Machine-learning estimates, not calculations

estimated r2SCAN+rVV10 run on R-3m PtTe (0001)/Fm-3m Au (111) finished: work of separation W_sep = 1.14 J/m2
estimated r2SCAN+rVV10 run on P63/mmc Mg(0001) on P6/mmm ScB2(11-20) finished: work of separation W_sep = 2.29 J/m2